At the ML-r2SCAN+rVV10 level, a Co(0001) contact to phosphorene monolayer shows an unrelaxed W_sep of 3.3 J/m^2.
According to ML-r2SCAN+rVV10, a HfTe2 contact to SnO monolayer has an unrelaxed W_sep of 0.2 J/m^2.
According to ML-r2SCAN+rVV10, monolayer SnS on Ru(0001) has an unrelaxed W_sep of 2.3 J/m^2.
According to ML-r2SCAN+rVV10, a Tl(10-10) contact to Bi2Te3 monolayer has an unrelaxed W_sep of 0.5 J/m^2.
According to ML-r2SCAN+rVV10, an Ir(100) contact to Bi2Te3 monolayer has an unrelaxed W_sep of 2.9 J/m^2.
At the ML-r2SCAN+rVV10 level, monolayer ZrNCl on WSi2(110) shows an unrelaxed W_sep of 0.4 J/m^2.
At the ML-r2SCAN+rVV10 level, an As(0001) contact to h-BN monolayer shows an unrelaxed W_sep of 0.2 J/m^2.
According to ML-r2SCAN+rVV10, an Al(100) contact to PtS2 monolayer has an unrelaxed W_sep of 0.8 J/m^2.
At the ML-r2SCAN+rVV10 level, a TiC(100) contact to arsenene monolayer shows an unrelaxed W_sep of 0.6 J/m^2.
According to ML-r2SCAN+rVV10, monolayer GaTe on Re(0001) has an unrelaxed W_sep of 1.2 J/m^2.
According to ML-r2SCAN+rVV10, monolayer BiOBr on Nb(110) has an unrelaxed W_sep of 0.7 J/m^2.
At the ML-r2SCAN+rVV10 level, a graphite contact to PdS2 monolayer shows an unrelaxed W_sep of 0.3 J/m^2.
According to ML-r2SCAN+rVV10, a CoSi2(111) contact to α-In2Se3 monolayer (octahedral In down) has an unrelaxed W_sep of 1.2 J/m^2.
According to ML-r2SCAN+rVV10, a Hf(0001) contact to HfSe2 monolayer has an unrelaxed W_sep of 2.0 J/m^2.
According to ML-r2SCAN+rVV10, a TiC(100) contact to ZrS2 monolayer has an unrelaxed W_sep of 0.6 J/m^2.
At the ML-r2SCAN+rVV10 level, an As(0001) contact to WSi2N4 monolayer shows an unrelaxed W_sep of 0.3 J/m^2.